# ML estimates for real and hypothetical materials

Calculations on the V-Sn-Bi compound V46SnBi in P4/mmm with ML-DFT-PBEsol yield a bulk modulus B of 188 GPa.
Calculations on In3Al15Nb7Sc7Ba4 in C2 with ML-DFT-r2SCAN yield a bulk modulus B of 70 GPa.
With ML-r2SCAN+U, we obtain for CoSO4 in Pnma a bulk modulus B of 82 GPa.
With ML-r2SCAN+U, we obtain for gadolinium scandium oxide (GdScO3) in Cmcm a bulk modulus B of 170 GPa.
With ML-DFT-r2SCAN, we obtain for silver palladium indium germanide (Ag3PdIn3Ge2) in P-62m a bulk modulus B of 81 GPa.
With ML-DFT-PBEsol, we obtain for the Y-Al-Sn-Au compound Y3Al3Sn3Au in P4mm a bulk modulus B of 75 GPa.
With ML-r2SCAN+rVV10, we obtain for Al2Hf14Ca6Rb3N21 in P422 a bulk modulus B of 138 GPa.
With ML-DFT-r2SCAN, we obtain for the Sc-Ti compound Sc3Ti4 in P6_3/m a bulk modulus B of 75 GPa.